Estimated by a model fitted to DFT

4H-SiC, scandium on the carbon site neighboring vanadium on the carbon site | ML-predicted HSE (remark: shallow levels aren't counted) | transition level above valence band (+2/+1) 0.95 eV
anatase TiO2 (space group I41/amd), Ti vacancy beside Mn in place of one Ti atom | ML-HSE06 | pair binding energy at total charge +1 0.5 eV
bixbyite In2O3, silver atom occupying an indium site paired with interstitial lithium | surrogate HSE06 | fixed-charge binding energy (q = -1) 1.25 eV
TaC, substitutional Au on the C sublattice diffusing with a C vacancy, rock-salt | surrogate r2SCAN | migration enthalpy 4.03 eV
rhombohedral LaAlO3, Na on La's site next to a vacancy of La | ML-estimated HSE06 (remark: shallow levels aren't counted) | E(-4/-5) − E_VBM 1.37 eV
beta-Ga2O3 (space group C2/m), Fe at a site normally held by Ga and the As_Ga substitutional defect side by side | surrogate HSE06 | complex binding energy, As_Ga(+2) + Fe_Ga(+1) → As_Ga–Fe_Ga(+3) -0.51 eV
α-GaN, empty N lattice site next to substitutional W on the Ga site | ML-HSE06 (remark: shallow levels aren't counted) | 0/-1 ionization level above the VBM 3.05 eV
diamond cubic Si, interstitial Cu next to interstitial O | estimated HSE06 | charge-conserving binding energy for Cu_i(+1) + O_i(0) → Cu_i–O_i(+1) 0.28 eV